These calculated values have been blurred a little, so none is exact.

The approximate r²SCAN prediction for the metastable transition level above valence band (0/-1) of interstitial oxygen in alpha-Al2O3 (R-3c) is 4.2 eV.
Note on interstitial Cl at the AlN/GaN(0001) interface (2.85 x 10^14 cm^-2): partition energy (inside AlN less inside GaN) with approximate r²SCAN is 0.3 eV.
The approximate PBE0 prediction for the binding energy (positive if they attract) (Al_B(0) + v_B(-2) → Al_B–v_B(-2)) of a substitutional aluminum impurity at the boron site adjacent to a vacancy on the boron sublattice in h-BN (P6_3/mmc) (remark: Al_B–v_B(-2) has rearranged away from the named sites; v_B can rearrange into a lower defect) is 2.14 eV.
With approximate r2SCAN+rVV10, the unrelaxed work of separation for Re(10-10)/ML TiS3 (remark: the sheet didn't stay whole) is about 6.09 J/m².
The predicted migration barrier (in all three dimensions) for diffusion of silicon-site gallium via silicon vacancies in diamond-cubic Si (q = -1, unpaired electrons: 2), using approximate r²SCAN, is 1.0 eV.
The entry for a substitutional silicon impurity at the zirconium site adjacent to a substitutional yttrium impurity at the zirconium site in monoclinic ZrO2 (P2_1/c) (remark: some electrons of Si_Zr–Y_Zr(-3) may be the host's own; some electrons of Si_Zr(-2) may be the host's own) records the approximate r²SCAN binding energy (positive if they attract) (Si_Zr(-2) + Y_Zr(-1) → Si_Zr–Y_Zr(-3)) as about -0.1 eV.
Applied to a magnesium substitutional adjacent to interstitial carbon in diamond (C) (remark: Mg_C–C_i(0) has rearranged away from the named sites), approximate HSE gives the binding energy (positive if they attract) (between neutral defects) as 5.13 eV.
When diffusion of gold-site manganese via gold vacancies in fcc Au is treated with approximate r²SCAN, the activation energy of diffusion is 0.37 eV.
Method: approximate r²SCAN; property: upper bound on the migration barrier (in all three dimensions); structure: diffusion of hafnium-site zirconium via hafnium vacancies in polar orthorhombic HfO2 (q = -4) (remark: The r2SCAN search in 96 sites also met a path whose top is at only about 2.3 eV); value: 3.92 eV.
The solute-vacancy binding energy (positive if they attract) obtained with approximate r²SCAN for diffusion of iridium-site tin via iridium vacancies in fcc Ir is 0.49 eV.
With approximate r²SCAN, the segregation energy per defect for the Ru grain boundary on (20-21) with its tightly packed Ru atom replaced by C is -0.07 eV.
For the hole barrier from the lower sheet into the upper for a bilayer with SrFI on top of MoSi2N4 (remark: this method failed a lab check: barrier for holes), the approximate r2SCAN+rVV10 with HSE06 band edges value is 1.30 eV.
The approximate r²SCAN data give the upper bound on the migration barrier (in all three dimensions) for Au migration by the interstitial mechanism in AlN (P63mc, wurtzite, charge -1) as 1.82 eV.
As for a SrSnO3(001) (Pnma)/P(010) (Cmce) heterostructure, the conduction offset (film less substrate) with approximate r2SCAN+rVV10 with HSE06 band edges comes out at about 0.4 eV.
Result for Sb for Si in plane 1 (site 3, with 4 Co and 2 Si as neighbours) at a contact of amorphous Co0.50Si0.50 on Si, sample 2, approximate HSE06 (Ansatz, unrelaxed, k points: 2, spin orbit: False) level, segregation energy from the bulk: -1.1 eV.
For reference, the approximate r2SCAN (VASP, unrelaxed, k points: 2) segregation energy from the bulk for B for Si in the film (site 8, with 7 Ti and 1 Si as neighbours) at a contact of amorphous Ti0.50Si0.50 on Si, sample 1 is -1.2 eV.
